| Formula | Space group | System | Method | Remark | Result |
|---|---|---|---|---|---|
| Ag4InS12Si2Y3 | C2/m, #12 | 300 K | ML-r2SCAN | - | lattice thermal conductivity κ_pure of isotopically pure material 0.61 W/(m K) |
| C4FeY2 | Ibam, #72 | neutral missing carbon atom (v_C), carbon-rich environment | ML-r2SCAN | - | defect formation energy 1.32 eV |
| B2Ca3Pt14U2Zn2 | Pbcm, #57 | - | ML-r2SCAN | - | plasma frequency 2.25 eV |
| TiAl on InGaAs2(001) | - | - | ML-r2SCAN | - | energy per unit interface area 0.28 J/m^2 |
| Al0.5Ga0.5As0.125Sb0.875/AlSb on In0.5Al0.5Sb(001) | - | - | ML-HSE06 + SOC | this method failed a lab check | valence band step from AlSb to Al0.5Ga0.5As0.125Sb0.875 0.26 eV |
| Tl2Se3 | Cmc21 | - | ML-r2SCAN+rVV10 | - | hole effective mass 0.83 m₀ |
| HfGa2/GaN(10-10) Schottky contact | - | - | ML-r2SCAN | - | energy per unit interface area 0.88 J/m^2 |
| C6Hf2MoScW2 | P6_3/mmc, #194 | - | ML-r2SCAN | - | estimated band-gap energy 0.00 eV |
| ordered Fe3Sn0.5Ge0.5 | P4/mmm, #123 | - | ML-r2SCAN | - | average linear thermal expansion coefficient at 300 K 14.0 ×10⁻⁶ K⁻¹ |
| TiVWIr | F-43m | (111) surface | ML-r2SCAN | - | work function φ 3.79 eV |
| Al2Ba2Cs2MgO7 | Pban, #50 | - | ML-r2SCAN | - | electron band mass 0.50 m₀ |
| ZrO2 covered by MoCa | - | - | ML-r2SCAN | a learned potential made the glass | work of adhesion W_ad for rigid separation 3.11 J/m^2 |
| Cr on Si(001) | - | - | ML-r2SCAN with HSE06 band edges | this method failed a lab check | Φ_Bn 0.54 eV |
| Pm4HgS2 | Cmcm | - | ML-r2SCAN+rVV10 | - | plasma frequency 2.48 eV |
| Al4C3 | R-3m, #166 | silver atom occupying an aluminum lattice site (Ag_Al), growth conditions most conducive to defect formation | ML-r2SCAN with HSE06 band edges | further charges may be stable | formation energy with the Fermi level at midgap 3.78 eV |
| Ca2Mg6PbBr18 | P-1 | - | ML-r2SCAN+rVV10 | - | hole effective mass 3.6 m₀ |
| Ba0.5Pb0.5Hf0.25Ge0.75O3/AgTaO3 on PbZr0.25Sn0.75O3(001) | - | - | an ML model of a dielectric-dependent hybrid + SOC | this method failed a lab check | valence band step from AgTaO3 to Ba0.5Pb0.5Hf0.25Ge0.75O3 -0.12 eV |
| BaO6Se2 | Cmcm, #63 | - | ML-r2SCAN+rVV10 | - | bulk modulus B 49.2 GPa |
| Cd3Ge3Sc2 | Pmmm, #47 | - | ML-r2SCAN | - | bulk modulus B 78 GPa |
| a-Ge-As-Se-Te (33 at.% As, 16 at.% Se and 15 at.% Te, balance Ge) | - | - | ML-r2SCAN | a learned potential made the glass | zero-frequency dielectric constant 20.5 |
| IrO9Ru2Sr3 | R-3m, #166 | - | ML-HSE06 | - | estimated band-gap energy 0.15 eV |
| Pr2MgSe4 | Fd-3m | - | ML-r2SCAN | - | bulk modulus B 52 GPa |
| Mo(110)/Sr-ended cubic perovskite-structured SrVO3(001) interface | - | - | ML-r2SCAN+rVV10 | this method failed a lab check | separation work 1.26 J/m^2 |
| Ag2Se4Tl2U | P1, #1 | temperature: 300 | ML-r2SCAN+rVV10 | - | mean κ_lat at 300 K with no phonon–isotope scattering (r2SCAN phonon BTE) 0.38 W/(m K) |